Values estimated by a neural network for known or invented materials (not simulated directly)

ML-HSE06 run on orthorhombic SrAgF3 [Pnma], (301)-oriented surface, from the bulk band edges finished: IP = 6.90 eV
ML-r2SCAN run on cubic K4PbU3O12 [Im-3m] finished: valence-band hole effective mass = 2.89 mₑ
ML-r2SCAN+rVV10 run on cubic LiMgBi [F-43m], at 300 K finished: lattice contribution to thermal conductivity in the isotopically pure limit = 8.3 W m-1 K-1
ML-HSE06 run on MgSi7N10 [Pc], N vacancy (remark: further charges may be stable) finished: acceptor ionization energy (0/−) = 3.54 eV
ML-r2SCAN+rVV10 with HSE06 band edges run on valentinite-structured Sb2O3(100)/Ir(001) interface finished: n-type barrier height = 1.70 eV
ML-r2SCAN run on monoclinic Sr2ThAl3Cu2Ru3 [C2/m] finished: E_f = -0.36 eV/atom
ML-r2SCAN run on hexagonal HoNbB4 [P6/mmm] finished: electron-phonon resistivity at 300 K = 8.3 μΩ-cm
ML-r2SCAN run on Tb2Pd2Ge [C2/c], neutral Tb vacancy, Tb-rich finished: formation enthalpy = 3.01 eV